Estimates for ideal, clean interfaces

Formula; Functional; Remark; Result
Sc(0001) on Mo2B(101) (CuAl2 structure); ML-predicted r2SCAN+rVV10; this method has passed no lab check, and failed one on pairs that react; separation work 4.15 J/m2
Cmcm NiB(010) on P6/mmm VB2(10-11); ML-predicted r2SCAN+rVV10; -; ideal work of separation (W_sep) 3.06 J/m2
lanthanum(001)/ε-TaN-structured tantalum nitride (10−11) interface; ML-predicted r2SCAN+rVV10; this method has passed no lab check, and failed one on pairs that react; separation work 2.74 J/m2
Nb3S4(10-10) on top of NdCd(110); ML-predicted r2SCAN+rVV10; -; ideal work of separation (W_sep) 1.86 J/m2
Fd-3m LuIr2(100) on Pnma CaSnO3(100); ML-predicted r2SCAN+rVV10; this method failed a lab check: work of separation; ideal work of separation (W_sep) 2.53 J/m2
PdGa(100) on top of LiC(101); ML-predicted r2SCAN+rVV10; this method failed a lab check: work of separation; ideal work of separation (W_sep) 0.75 J/m2
P21/m ZrS3(001) on I-42m NiSi3P4(102); ML-predicted r2SCAN+rVV10; -; ideal work of separation (W_sep) 0.27 J/m2
ScPt3(100) on top of lanthanum copper oxyselenide (102); ML-predicted r2SCAN+rVV10; this method failed a lab check: work of separation; ideal work of separation (W_sep) 1.86 J/m2
Im-3m Nb(110) on I4/mmm Pt2Si(112); ML-predicted r2SCAN+rVV10; -; ideal work of separation (W_sep) 4.19 J/m2
lanthanum monosulfide (100) on top of CuAl(001); ML-predicted r2SCAN+rVV10; -; ideal work of separation (W_sep) 1.78 J/m2
CuAu(101)/anatase-structured titanium dioxide (001) interface; ML-predicted r2SCAN+rVV10; this method failed a lab check: a work of adhesion's change between two substrates; separation work 0.87 J/m2
actinium(111) on top of scandium trialuminide (100); ML-predicted r2SCAN+rVV10; -; ideal work of separation (W_sep) 2.13 J/m2
TiAlN2(001) [rock salt (100)] on top of lanthanum fluorosulfide (001); ML-predicted r2SCAN+rVV10; this method failed a lab check: work of separation; ideal work of separation (W_sep) 1.34 J/m2
R-3 La4Ti3O12(01-12) on Fm-3m Li2O(111); ML-predicted r2SCAN+rVV10; -; ideal work of separation (W_sep) 1.24 J/m2
lithium(110)/cobalt disilicide (111) interface; ML-predicted r2SCAN+rVV10; this method has passed no lab check, and failed one on pairs that react; separation work 2.48 J/m2
PtSn2(110) on top of Ti2GaN(10-11); ML-predicted r2SCAN+rVV10; -; ideal work of separation (W_sep) 2.01 J/m2
Cu3Au(100) on top of indium bismuthide (001); ML-predicted r2SCAN+rVV10; -; ideal work of separation (W_sep) 1.29 J/m2
titanium aluminide (110) on top of iridium oxide (101); ML-predicted r2SCAN+rVV10; -; ideal work of separation (W_sep) 5.19 J/m2
hafnium disilicide (010) on top of BaSiN2(010); ML-predicted r2SCAN+rVV10; this method failed a lab check: work of separation; ideal work of separation (W_sep) 0.62 J/m2
titanium diboride (10-11) on top of zirconium(10-10); ML-predicted r2SCAN+rVV10; -; ideal work of separation (W_sep) 4.26 J/m2
Sr2Nb5O9(001) on top of PaIr3(111); ML-predicted r2SCAN+rVV10; -; ideal work of separation (W_sep) 2.06 J/m2
R-3m RbSmS2(0001) on F-43m InP(110); ML-predicted r2SCAN+rVV10; -; ideal work of separation (W_sep) 0.22 J/m2
Ru2Si(001) on top of LiPd(10-10); ML-predicted r2SCAN+rVV10; -; ideal work of separation (W_sep) 3.68 J/m2
P6/mmm AlB2(0001) on Fm-3m ZrB12(111); ML-predicted r2SCAN+rVV10; -; ideal work of separation (W_sep) 4.84 J/m2